{"formula": "Th(C2O4)2·4H2O", "sg": "No. 15", "xc": "ML-HSE06", "predicted energy gap [eV]": 5.12}
{"formula": "Sr2GaSnAs", "sg": "No. 11", "xc": "ML-HSE06", "predicted energy gap [eV]": 0.15}
{"formula": "LuCuO3", "sg": "No. 62", "case": "at 300 kelvin", "xc": "ML-r2SCAN", "kL (no isotope scattering) [W/mK]": 7.9}
{"formula": "Ta(110) on MgF2(101) (rutile structure)", "xc": "ML-r²SCAN+rVV10", "remark": "this method failed a lab check", "work of separation [J/m²]": 0.85}
{"formula": "Gd2Bi2SeO9", "sg": "No. 64", "xc": "ML-HSE06", "predicted energy gap [eV]": 3.18}
{"formula": "amorphous Si53B20Al18Mg9 oxide", "xc": "ML-r²SCAN+rVV10", "remark": "a learned potential made the glass", "mass density [g/cm^3]": 2.31}
{"formula": "RuIr3Si2", "sg": "No. 26", "xc": "ML-r2SCAN", "predicted energy gap [eV]": 0.00}
{"formula": "CsBaAs", "sg": "No. 121", "case": "at 300 kelvin", "xc": "ML-r2SCAN", "kL (no isotope scattering) [W/mK]": 0.64}
{"formula": "non-crystalline Si0.69Sc0.26Al0.05O1.208N0.425", "xc": "an ML model of a learned potential", "mass density [g/cm^3]": 2.84}
{"formula": "Ac2Te3", "sg": "R-3", "xc": "ML-r2SCAN", "optical permittivity ε_opt": 6.86}
{"formula": "non-crystalline (SiO2)0.895(Sc2O3)0.105", "xc": "an ML model of a learned potential", "mass density [g/cm^3]": 2.38}
{"formula": "ZnMnO2F2", "sg": "P2/c", "xc": "ML-r²SCAN+U and HSE06", "optical permittivity ε_opt": 4.09}
{"formula": "CaZn3SiN4", "sg": "No. 148", "xc": "ML-r2SCAN", "shear modulus [GPa]": 81}
{"formula": "Ag2BeSnSe4", "sg": "No. 82", "case": "Al_Be center", "xc": "ML-HSE06", "remark": "further charges may be stable", "ε(1+/0) − Ev [eV]": 1.46}
{"formula": "non-crystalline Ga6Ge23Sb16Te55", "xc": "ML-HSE06", "remark": "a learned potential made the glass", "predicted band gap (tail states excluded) [eV]": 1.27}
{"formula": "non-crystalline Ga18Si6Se49S27", "xc": "ML-r²SCAN+D3", "remark": "a learned potential made the glass", "energy of formation (E_form) [eV per atom]": -0.31}
{"formula": "Zr3C", "sg": "P2/m", "xc": "ML-PBEsol", "K0 [GPa]": 117}
{"formula": "monolayer HfS2 on Ag(111)", "xc": "ML-r²SCAN+rVV10", "work of separation without relaxation [J/m²]": 0.74}
{"formula": "Y4Ge3(107)", "sg": "No. 139", "xc": "ML-r2SCAN", "work function Φ [eV]": 3.29}
{"formula": "InO(OH)", "sg": "No. 14", "xc": "ML-HSE06", "predicted energy gap [eV]": 3.62}
{"formula": "Ti3SnO8(102)", "sg": "No. 2", "case": "from the bulk band edges", "xc": "ML-HSE06", "VBM depth below vacuum [eV]": 8.65}
{"formula": "ordered Sr0.2Ca0.8O", "sg": "No. 12", "xc": "ML-HSE06", "optical permittivity ε_opt": 3.36}
{"formula": "CaCGa3", "sg": "No. 58", "xc": "ML-r2SCAN", "predicted energy gap [eV]": 0.00}
{"formula": "Li2PuGe2(110)", "sg": "No. 139", "xc": "ML-r2SCAN", "specific surface energy [J/m²]": 0.95}
{"formula": "CaZn6O(AsO4)4", "sg": "No. 166", "xc": "ML-r2SCAN", "enthalpy of formation [eV per atom]": -1.66}
{"formula": "film of In2Se3(10-10) (P6_1) on InP(110) (F-43m)", "xc": "ML-r²SCAN+rVV10", "remark": "this method failed a lab check", "work of separation [J/m²]": 0.75}
{"formula": "Ba3Rh2O6", "sg": "No. 167", "xc": "ML-r2SCAN", "remark": "without LO-TO splitting", "maximum zone-center phonon frequency (no LO-TO splitting) [cm^-1]": 562}
{"formula": "ZnF2", "sg": "Fd-3m", "case": "(111) surface", "xc": "ML-r2SCAN", "VBM depth below vacuum [eV]": 8.82}
{"formula": "Pt15VSe32", "sg": "No. 148", "xc": "ML-r²SCANh", "predicted energy gap [eV]": 0.40}
{"formula": "CsFeF3", "sg": "No. 15", "case": "at 300 kelvin", "xc": "ML-r²SCAN+U", "kL (no isotope scattering) [W/mK]": 1.75}
{"formula": "RhIn/Ge(001) interface", "xc": "ML-r2SCAN", "interfacial energy γ [J/m²]": 0.60}
{"formula": "Ti2ReMnNi3(130)", "sg": "No. 63", "xc": "ML-r2SCAN", "specific surface energy [J/m²]": 2.40}